Surrogate-model predictions

Calculations on the vacancy–magnesium complex (V_{Si}–Mg_{Si}) in quartz (SiO2) in P3_221 with ML-estimated hybrid DFT (HSE06) (remark: shallow levels aren't counted) yield a (2-/4-) transition level above the valence band of 5.88 eV. With ML-estimated hybrid DFT (HSE06), we obtain for the palladium–arsenic complex (Pd_{C}–As_{C}) in diamond (C) (remark: shallow levels aren't counted) a (2+/+) double donor level above the valence band of 0.05 eV. Calculations on the lithium–titanium complex (Li_{i}–Ti_{Be}) in wurtzite BeO with ML-estimated hybrid DFT (HSE06) (remark: shallow levels aren't counted) yield a (3+/2+) triple donor level above the valence band of 3.18 eV. With surrogate hybrid DFT (HSE06), we obtain for the oxygen–indium complex (O_{i}–In_{Hf}) in monoclinic ordered Hf0.5Zr0.5O2 in Pc (chemically ordered alloy) (remark: shallow levels aren't counted) a (-/3-) transition level above the valence band of 2.42 eV. Calculations on the calcium–arsenic complex (Ca_{Hf}–As_{O}) in m-HfO2 with surrogate hybrid DFT (HSE06) (remark: shallow levels aren't counted) yield a (-/2-) double acceptor level above the valence band of 3.1 eV. With ML-hybrid DFT (HSE06), we obtain for Fe on Y's site next to Sc on Y's site in cubic Y2O3 in Ia-3 (remark: shallow levels aren't counted) a (2+/+) double donor level above the valence band of 0.57 eV. Calculations on the vacancy–cadmium complex (V_{O}–Cd_{Zn}) in ZnO with surrogate hybrid DFT (HSE06) (remark: shallow levels aren't counted) yield a (2+/0) transition level above the valence band of 1.5 eV. With ML-estimated hybrid DFT (HSE06), we obtain for the niobium–beryllium complex (Nb_{Ga}–Be_{Ga}) in beta-Ga2O3 (remark: shallow levels aren't counted) a (2+/+) double donor level above the valence band of 0.33 eV.